Estimates for ideal, clean interfaces

crystal; method; remark; result
cubic BP(110)/cubic Li3Sb(111) interface; ML-r2SCAN+rVV10; -; work of separation (WoS) 0.8 J/m²
orthorhombic BaPd(010)/ε-ZnO2H2(010) interface; ML-r2SCAN+rVV10; this method failed a lab check: work of separation; work of separation (WoS) 1.5 J/m²
trigonal MgAl2C2(10-11)/tetragonal CuAlS2(101) interface; ML-r2SCAN+rVV10; -; work of separation (WoS) 1 J/m²
tetragonal Nb5Se4(100)/rhombohedral AlF3(11-20) interface; ML-r2SCAN+rVV10; this method failed a lab check: work of separation; work of separation (WoS) 0.7 J/m²
cubic LiBr(100)/tetragonal HfO2(100) interface; ML-r2SCAN+rVV10; -; work of separation (WoS) 0.9 J/m²
fcc Al(100)/cubic CdF2(111) interface; ML-r2SCAN+rVV10; this method failed a lab check: work of separation; work of separation (WoS) 0.9 J/m²
tetragonal CoPt(100)/cubic Yb(100) interface; ML-r2SCAN+rVV10; -; work of separation (WoS) 3.9 J/m²
cubic YB6(111)/cubic ScAl3(111) interface; ML-r2SCAN+rVV10; -; work of separation (WoS) 3 J/m²
W(110) bonded to HfSi2(101); ML-r2SCAN+rVV10; this method has passed no lab check, and failed one on pairs that react; interfacial cleavage energy 3.9 J/m²
tetragonal Ta2B(211)/oP10-CrB4(001) interface; ML-r2SCAN+rVV10; -; work of separation (WoS) 4.9 J/m²
cubic LaRu2(100)/orthorhombic Ru5Si3(010) interface; ML-r2SCAN+rVV10; -; work of separation (WoS) 3.8 J/m²
trigonal BaSb2O6(11-20)/wurtzite-derived Mg2PN3(100) interface; ML-r2SCAN+rVV10; -; work of separation (WoS) 1.4 J/m²
fcc Al(100)/rhombohedral MgCN2(01-12) interface; ML-r2SCAN+rVV10; this method failed a lab check: work of separation; work of separation (WoS) 0.4 J/m²
cubic CoSi(110)/cubic ZnSe2(110) interface; ML-r2SCAN+rVV10; this method failed a lab check: work of separation; work of separation (WoS) 1.3 J/m²
Ag(001) on LiCl(001) (rock salt structure); ML-r2SCAN+rVV10; this method failed a lab check: a work of adhesion's change between two substrates; interfacial cleavage energy 0.4 J/m²
perovskite KMgH3(110)/cubic SrS(100) interface; ML-r2SCAN+rVV10; -; work of separation (WoS) 0.5 J/m²
hexagonal MgB2(10-11)/hexagonal Dy(0001) interface; ML-r2SCAN+rVV10; -; work of separation (WoS) 2.8 J/m²
cubic AgCl(110)/orthorhombic Bi2GeO5(100) interface; ML-r2SCAN+rVV10; -; work of separation (WoS) 0.9 J/m²
hexagonal ZrNi3(0001)/cubic LaRh2(111) interface; ML-r2SCAN+rVV10; -; work of separation (WoS) 3.4 J/m²
fcc Al(100)/monoclinic HfSe3(101) interface; ML-r2SCAN+rVV10; this method failed a lab check: work of separation; work of separation (WoS) 1 J/m²
cubic RhSi(100)/MoSi2-type TaNi2(001) interface; ML-r2SCAN+rVV10; -; work of separation (WoS) 3.9 J/m²
X1-La2SiO5(100)/tetragonal HfO2(001) interface; ML-r2SCAN+rVV10; -; work of separation (WoS) 1.6 J/m²
P6/mmm LaZn5(0001) on I41/amd SrCu2O2(100); ML-r2SCAN+rVV10; this method failed a lab check: work of separation; work of separation (WoS) 1.6 J/m²
Pa-3 CuS2(100) on Pna21 BiInO3(110); ML-r2SCAN+rVV10; this method failed a lab check: work of separation; work of separation (WoS) 0.5 J/m²